| crystal | method | remark | formation energy [eV/atom] |
|---|---|---|---|
| amorphous Sb64Al30Y6 oxynitride with 36% N | ML-DFT-r2SCAN | a learned potential made the glass | -1.57 |
| amorphous Sb28Ge14Se58 | ML-r2SCAN+D3 | a learned potential made the glass | -0.17 |
| amorphous La60Al31Sb9 oxide | ML-DFT-r2SCAN | a learned potential made the glass | -3.30 |
| glassy Ge40Si5Se55 | ML-r2SCAN+D3 | a learned potential made the glass | -0.18 |
| glassy Si0.5Sc0.5O1.006N0.496 | ML-DFT-r2SCAN | a learned potential made the glass | -2.62 |
| amorphous Ge20Sb17Te63 | ML-r2SCAN+D3 | a learned potential made the glass | 0.03 |
| glassy 76.9SiO2–20.5CaO–2.6Al2O3 (mol%) | ML-DFT-r2SCAN | a learned potential made the glass | -3.02 |
| glassy 56.1SiO2–27.3La2O3–16.5Al2O3 (mol%) | ML-DFT-r2SCAN | a learned potential made the glass | -3.32 |